Surrogate-model predictions for possibly hypothetical materials (not simulated directly).

* Ca4Mg8In4Ir3Rh (P4/nmm, No. 129): ML-r²SCAN real part of the relative permittivity at 633 nm -7.1
* Sr3Ir4Zn4 (I-43m, No. 217): ML-r²SCAN real part of the relative permittivity at 633 nm -9.3
* Hf8C3P2N3 (P-3m1, No. 164): ML-r²SCAN real part of the relative permittivity at 633 nm -5.5
* Ni2RuSn (P4/mmm, No. 123): ML-r²SCAN real part of the relative permittivity at 633 nm -3.9
* Sr2MgNi3Ge4 (P-4m2, No. 115): ML-r²SCAN real part of the relative permittivity at 633 nm -6.0
* Ra2Ni2Pd (I4/m, No. 87): ML-r²SCAN real part of the relative permittivity at 633 nm 2.0
* Er5TiPb3 (P63/mcm): ML-r²SCAN real part of the relative permittivity at 633 nm 4.7
* LaAg3Au (I4mm, No. 107): ML-r²SCAN real part of the relative permittivity at 633 nm -8.6
* GdGaPt6 (P4/mmm, No. 123): ML-r²SCAN real part of the relative permittivity at 633 nm 10.6
* La4Au3Cu (I4/mmm, No. 139): ML-r²SCAN real part of the relative permittivity at 633 nm -4.6
* Zr3Zn2Ni (Cmmm): ML-r²SCAN real part of the relative permittivity at 633 nm 0.9
* Sr3ScFe2Ge9 (P3, No. 143): ML-r²SCAN real part of the relative permittivity at 633 nm 4.1
* La2BaO3 (P-3m1, No. 164): ML-r²SCAN real part of the relative permittivity at 633 nm -3.3
* YAl2Pd9 (P4/mmm, No. 123): ML-r²SCAN real part of the relative permittivity at 633 nm 6.0
* Sc2Li2GaSn (Cm, No. 8): ML-r²SCAN real part of the relative permittivity at 633 nm 1.0
* ytterbium(III) chloride (P63/mmc, No. 194): ML-r²SCAN real part of the relative permittivity at 633 nm 2.3